Estimated by a model fitted to DFT

ML-predicted HSE06 run on hafnon, HfSiO4, complex of a F_O substitution and Ga replacing a Hf atom finished: binding energy (positive if they attract) (Fermi level at the valence band's top) = 0.16 eV
ML-HSE06 run on zincite (ZnO), complex of Ni at an interstitial site and Ga at a site normally held by Zn at nearest-neighbour separation finished: binding energy for all-neutral constituents = -0.01 eV
ML-estimated HSE06 run on 4H-silicon carbide, vanadium dopant on a silicon site next to a ruthenium dopant on a silicon site finished: pairing energy (p-type limit, E_F = E_v, positive = bound) = -0.8 eV
ML-predicted HSE06 run on bulk hexagonal BN, substitutional tin on the boron sublattice paired with interstitial nickel finished: binding energy for Sn_B(+1) + Ni_i(+1) → Sn_B–Ni_i(+2) = -0.66 eV